Machine-learning estimates, not calculations

Zr9S2(101) [I4_1/amd] on top of NbPd3(101) [I4/mmm] / ML-predicted r2SCAN+rVV10 / work per unit area to separate the interface into two free surfaces: 4.1 J m⁻²
P63/mmc SrCuAs(10-10) on R-3m Ca2PI(10-14) / ML-predicted r2SCAN+rVV10 / work per unit area to separate the interface into two free surfaces: 1 J m⁻²
yttrium disilicide (11-20) [P6/mmm] on top of lead iodide (0001) [P6_3mc] [4H polytype] / ML-predicted r2SCAN+rVV10 (remark: this method failed a lab check: work of separation) / work per unit area to separate the interface into two free surfaces: 0.3 J m⁻²
CoSn(10-10) [P6/mmm] on top of cadmium selenide (10-10) [P6_3mc] / ML-predicted r2SCAN+rVV10 (remark: this method failed a lab check: work of separation) / work per unit area to separate the interface into two free surfaces: 1 J m⁻²
MnIr(101) [P4/mmm] on top of KLaTe2(0001) [R-3m] / ML-predicted r2SCAN+rVV10 (remark: this method failed a lab check: work of separation) / work per unit area to separate the interface into two free surfaces: 0.4 J m⁻²
Nb3B2(100) [P4/mbm] on top of silver gallium telluride (101) [I-42d] / ML-predicted r2SCAN+rVV10 (remark: this method failed a lab check: work of separation) / work per unit area to separate the interface into two free surfaces: 2.4 J m⁻²
rhodium monotelluride (10-10) [P6_3/mmc] on top of InGaP2(100) [P-4m2] [zincblende (110)] / ML-predicted r2SCAN+rVV10 (remark: this method failed a lab check: work of separation) / work per unit area to separate the interface into two free surfaces: 1.3 J m⁻²
holmium monosulfide (100) [Fm-3m] on top of Ir3Ge7(100) [Im-3m] / ML-predicted r2SCAN+rVV10 / work per unit area to separate the interface into two free surfaces: 1.7 J m⁻²
tin dioxide (110) [P4_2/mnm] on top of Ca4Bi2O(001) [I4/mmm] / ML-predicted r2SCAN+rVV10 / work per unit area to separate the interface into two free surfaces: 1.3 J m⁻²
molybdenum trioxide (100) [Pnma] on top of cadmium diphosphide (100) [Pna2_1] / ML-predicted r2SCAN+rVV10 / work per unit area to separate the interface into two free surfaces: 0.7 J m⁻²
Fm-3m NdSe(100) on Fd-3m MgRh2O4(100) / ML-predicted r2SCAN+rVV10 (remark: this method failed a lab check: work of separation) / work per unit area to separate the interface into two free surfaces: 4 J m⁻²
Pm(0001) [P6_3/mmc] on top of lanthanum gallate (001) [Pnma] / ML-predicted r2SCAN+rVV10 (remark: this method failed a lab check: work of separation) / work per unit area to separate the interface into two free surfaces: 2.1 J m⁻²
FeCo(110) [Pm-3m] on top of lanthanum gallate (001) [Pnma] / ML-predicted r2SCAN+rVV10 (remark: this method failed a lab check: work of separation) / work per unit area to separate the interface into two free surfaces: 1.6 J m⁻²
Nb3Al2C(100) [P4_132] on top of PdGa(100) [P2_13] / ML-predicted r2SCAN+rVV10 / work per unit area to separate the interface into two free surfaces: 3.3 J m⁻²
PtIn2(111) [Fm-3m] on top of sodium(110) [Im-3m] / ML-predicted r2SCAN+rVV10 / work per unit area to separate the interface into two free surfaces: 1.2 J m⁻²
Cu3Al(100) [Pmmn] on top of SrPd5(11-21) [P6/mmm] / ML-predicted r2SCAN+rVV10 / work per unit area to separate the interface into two free surfaces: 3.2 J m⁻²
PaIr3(110) [Pm-3m] on top of hafnium oxide (10-1) [P2_1/c] / ML-predicted r2SCAN+rVV10 (remark: this method failed a lab check: work of separation) / work per unit area to separate the interface into two free surfaces: 1.9 J m⁻²
lanthanum stannate (100) [Fd-3m] on top of barium oxide (100) [Fm-3m] / ML-predicted r2SCAN+rVV10 / work per unit area to separate the interface into two free surfaces: 1.3 J m⁻²
iridium(111)/Al-terminated Ta2AlC(0001) (211 MAX structure) / ML-predicted r2SCAN+rVV10 (remark: this method has passed no lab check, and failed one on pairs that react) / reversible work per unit area to separate the interface into two free surfaces: 5 J m⁻²
titanium diantimonide (101) [I4/mcm] on top of SRO(100) [Pnma] / ML-predicted r2SCAN+rVV10 / work per unit area to separate the interface into two free surfaces: 2.3 J m⁻²
silver(111) [Fm-3m] on top of Sr2ZnN2(001) [I4/mmm] / ML-predicted r2SCAN+rVV10 (remark: this method failed a lab check: work of separation) / work per unit area to separate the interface into two free surfaces: 0.8 J m⁻²
trinickel silicide (110) [Pm-3m] on top of rhenium(0001) [P6_3/mmc] / ML-predicted r2SCAN+rVV10 / work per unit area to separate the interface into two free surfaces: 5.2 J m⁻²
chromium tetraboride (100) [Pnnm] on top of strontium titanate (100) [Pm-3m] / ML-predicted r2SCAN+rVV10 (remark: this method failed a lab check: work of separation) / work per unit area to separate the interface into two free surfaces: 3.3 J m⁻²
barium hexafluorostannate (10-10) [R-3] on top of strontium selenide (100) [Fm-3m] / ML-predicted r2SCAN+rVV10 / work per unit area to separate the interface into two free surfaces: 0.3 J m⁻²
Pm-3m MgAu(110) on P42/mnm GeO2(100) / ML-predicted r2SCAN+rVV10 (remark: this method failed a lab check: work of separation) / work per unit area to separate the interface into two free surfaces: 1.2 J m⁻²
SRO(010) [Pnma] on top of calcium iodide (0001) [P-3m1] / ML-predicted r2SCAN+rVV10 (remark: this method failed a lab check: work of separation) / work per unit area to separate the interface into two free surfaces: 0.4 J m⁻²
tungsten(110) [Im-3m] on top of CaGeN2(101) [I-42d] / ML-predicted r2SCAN+rVV10 (remark: this method failed a lab check: work of separation) / work per unit area to separate the interface into two free surfaces: 2.3 J m⁻²
tantalum(110) [Im-3m] on top of lithium antimonide (110) [Fm-3m] / ML-predicted r2SCAN+rVV10 (remark: this method failed a lab check: work of separation) / work per unit area to separate the interface into two free surfaces: 2.2 J m⁻²
tungsten disilicide (101) [I4/mmm] on top of lead chlorofluoride (001) [P4/nmm] / ML-predicted r2SCAN+rVV10 (remark: this method failed a lab check: work of separation) / work per unit area to separate the interface into two free surfaces: 0.3 J m⁻²
nickel monoboride (010) [Cmcm] on top of ytterbium(100) [Fm-3m] / ML-predicted r2SCAN+rVV10 / work per unit area to separate the interface into two free surfaces: 2.6 J m⁻²
P63/mmc Sr(10-11) on P4mm BaTiO3(100) / ML-predicted r2SCAN+rVV10 (remark: this method failed a lab check: work of separation) / work per unit area to separate the interface into two free surfaces: 2.5 J m⁻²
palladium monosilicide (101) [Pnma] on top of platinum silicide (011) [Pnma] / ML-predicted r2SCAN+rVV10 / work per unit area to separate the interface into two free surfaces: 2.2 J m⁻²